Output of a DFT surrogate for possibly hypothetical materials:

[ML-r²SCAN and r²SCAN+rVV10] Au3La3Sb4 (I-43d): electronic part of the relative permittivity (ε_el) = 22
[ML-HSE] Ca2VS7P (P4mm): electronic part of the relative permittivity (ε_el) = 5.0
[ML-r²SCAN] Pb2Al2O7 (C2/c): electronic part of the relative permittivity (ε_el) = 4.5
[ML-r²SCAN] Ga7Te10 (R32): electronic part of the relative permittivity (ε_el) = 9